| Crystal | Symmetry | Functional | E_CB2 − E_CB1 [eV] |
|---|---|---|---|
| Ca3USc2Sb6 | C2/m | ML-r²SCAN | 0.05 |
| La₂Sc₄O₉ | P-1 | ML-r²SCAN | 0.20 |
| H₆Se₆S₂N₅O₂F₃ | P-1 | ML-r2SCAN+rVV10 | 0.08 |
| YSF | P6₃/mmc | ML-r²SCAN | 0.47 |
| MgZnAl4As4Te2 | Pmn21 | ML-r2SCAN+rVV10 | 0.07 |
| PbRb2ZnS4 | Cmce | ML-r²SCAN | 0.36 |
| BaCaNb₂Si₃O₁₃ | R32 | ML-r²SCAN | 0.05 |
| Ba₄AsO₂F | I4/mmm | ML-r²SCAN | 0.24 |
| Rb2NaSbCl6 | P21/c | ML-r2SCAN+rVV10 | 0.04 |
| La₅AgTi₂O₇Se₅ | Pnma | ML-r²SCAN | 0.00 |
| NaAcTe₂ | R-3m | ML-r2SCAN+rVV10 | 2.09 |
| ZnInGaS₂Se₂ | C2 | ML-r2SCAN+rVV10 | 1.28 |
| Rb₂BaCaAs₂ | P-4m2 | ML-r2SCAN+rVV10 | 0.72 |
| AgLiMgO₂ | C2/m | ML-r²SCAN | 2.20 |
| Fr2TlAg6Sb3S12 | P21 | ML-r2SCAN+rVV10 | 0.10 |
| Cs3Ga2P3 | P21/m | ML-r2SCAN+rVV10 | 0.12 |